ZrTi2 (space group Fd-3m) by ML-r2SCAN => F_vib(200 K) 11.3 meV per atom
Ca1 O4 S1 (space group I4_1/a) by ML-r2SCAN => lattice contribution to the permittivity ε_latt 6.2